At the ML-r2SCAN meta-GGA level, Ta6Rb8O19 (I4/m) (at 300 K) shows a four phonon percent of heat carrying phonons scattering of 14.0.

At the ML-r2SCAN meta-GGA level, Mg3SiO8B2 (C2/m) (at 300 K) shows a four phonon percent of heat carrying phonons scattering of 5.41.

At the ML-r²SCAN+U level, ZnCr2F6 (P42/mnm) (at 300 K) shows a four phonon percent of heat carrying phonons scattering of 13.9.

At the ML-r2SCAN meta-GGA level, Zn14Fe4Si3S26 (P1) (at 300 K) shows a four phonon percent of heat carrying phonons scattering of 8.6.

According to ML-r²SCAN+rVV10, Cd8Zn4Te9S3 (P-1) (at 300 K) has a four phonon percent of heat carrying phonons scattering of 18.4.

According to ML-r2SCAN meta-GGA, CaCdS2 (Pmc21) (at 300 K) has a four phonon percent of heat carrying phonons scattering of 13.2.

At the ML-r2SCAN meta-GGA level, SnNiNpSr2S6 (Cc) (at 300 K) shows a four phonon percent of heat carrying phonons scattering of 9.3.

At the ML-r²SCAN+U level, ScBiO4 (I41md) (at 300 K) shows a four phonon percent of heat carrying phonons scattering of 4.41.

According to ML-r2SCAN meta-GGA, Ca6TcO8 (Imm2) (at 300 K) has a four phonon percent of heat carrying phonons scattering of 4.61.

At the ML-r2SCAN meta-GGA level, GaBaLiN2 (P21/c) (at 300 K) shows a four phonon percent of heat carrying phonons scattering of 6.7.

At the ML-r2SCAN meta-GGA level, LiZnSiO4H (Pmn21) (at 300 K) shows a four phonon percent of heat carrying phonons scattering of 11.1.

At the ML-r2SCAN meta-GGA level, HfSm2Se5 (Cmcm) (at 300 K) shows a four phonon percent of heat carrying phonons scattering of 8.2.

At the ML-r2SCAN meta-GGA level, BaAsP2 (P-1) (at 300 K) shows a four phonon percent of heat carrying phonons scattering of 6.1.

At the ML-r2SCAN meta-GGA level, Zn2Y(BO3)2Br (P21/m) (at 300 K) shows a four phonon percent of heat carrying phonons scattering of 18.6.

At the ML-r2SCAN meta-GGA level, PdCu4Si2S7 (C2) (at 300 K) shows a four phonon percent of heat carrying phonons scattering of 14.2.

According to ML-r2SCAN meta-GGA, Er2Zn(SO4)2(TeO3)2 (P-1) (at 300 K) has a four phonon percent of heat carrying phonons scattering of 22.2.

At the ML-r²SCAN+U level, In2VAlPF12 (Cc) (at 300 K) shows a four phonon percent of heat carrying phonons scattering of 24.7.

At the ML-r2SCAN meta-GGA level, CaSrHf2N4 (P4mm) (at 300 K) shows a four phonon percent of heat carrying phonons scattering of 15.3.

At the ML-r2SCAN meta-GGA level, TiY2O5 (Pnma) (at 300 K) shows a four phonon percent of heat carrying phonons scattering of 3.11.

According to ML-r2SCAN meta-GGA, MgLa6Ge2S14 (P3) (at 300 K) has a four phonon percent of heat carrying phonons scattering of 4.19.

According to ML-r2SCAN meta-GGA, Li4Cr3RhF16 (P1) (at 300 K) has a four phonon percent of heat carrying phonons scattering of 12.7.

According to ML-r²SCAN+rVV10, Tm2BaS4 (Pnma) (at 300 K) has a four phonon percent of heat carrying phonons scattering of 4.21.

According to ML-r²SCAN+rVV10, Sn5Ni2La12Te18 (C2/m) (at 300 K) has a four phonon percent of heat carrying phonons scattering of 9.8.

According to ML-r2SCAN meta-GGA, Gd2SiO4Te (Pbcm) (at 300 K) has a four phonon percent of heat carrying phonons scattering of 7.0.

At the ML-r2SCAN meta-GGA level, SrGeF2 (R-3m) (at 300 K) shows a four phonon percent of heat carrying phonons scattering of 13.2.

At the ML-r2SCAN meta-GGA level, AgCdNi2B2O6F (P-1) (at 300 K) shows a four phonon percent of heat carrying phonons scattering of 17.1.

According to ML-r²SCAN+U, NaMnSO5H (P21/c) (at 300 K) has a four phonon percent of heat carrying phonons scattering of 18.8.

At the ML-r²SCAN+rVV10 level, Y2CdSe4 (Fd-3m) (at 300 K) shows a four phonon percent of heat carrying phonons scattering of 11.5.

According to ML-r2SCAN meta-GGA, LiBe(CO3)(OH) (P63mc) (at 300 K) has a four phonon percent of heat carrying phonons scattering of 22.8.

At the ML-r2SCAN meta-GGA level, Sn4VDy4O16 (P21212) (at 300 K) shows a four phonon percent of heat carrying phonons scattering of 8.0.

According to ML-r2SCAN meta-GGA, Hg2ZnBa4Ge2S8O3 (P-421m) (at 300 K) has a four phonon percent of heat carrying phonons scattering of 14.9.

According to ML-r²SCAN+rVV10, MnH6I14 (Cmce) (at 300 K) has a four phonon percent of heat carrying phonons scattering of 18.0.